Neural-network predictions for known or invented materials

Q: What does ML-r²SCAN give for Cu₄BiTe₄ in I4̄2m, tetragonal?
A: The cohesive energy with spin-orbit coupling is 2.81 eV/atom.

Q: What does ML-r²SCAN give for Li₂Zr₁₁Sc₈S₂₁ in C2/m, monoclinic?
A: The interband ε2 (1.5 eV) is 13.1.

Q: What does ML-r²SCAN give for Mg6TiS8 in Fm-3m?
A: The Poisson ratio is 0.221.

Task: estimate the ML-r²SCAN result for CrW2O6 in P42/mnm.
Answer: largest atomic moment 2.30 μB

Task: estimate the ML-r²SCAN result for Dy₃Sc₃TeSe₂O₆ in P2₁/m, monoclinic.
Answer: widest phonon gap 3 cm-1

Task: estimate the ML-r²SCAN result for a (102) slab of CaGa₂SiN₄ in I4̄2m, tetragonal.
Answer: estimated gap at face 2.14 eV

Q: What does ML-r²SCAN give for TiMn4Ga in C2/m?
A: The elastic constant (C12) is 56 GPa.

Q: What does ML-r²SCAN+rVV10 give for glassy Ga–Y–Al–O (19.2 at.% Ga, 18 at.% Y, 2.8 at.% Al and 60 at.% O) (remark: a learned potential made the glass)?
A: The mean bond length is 2.104 Å.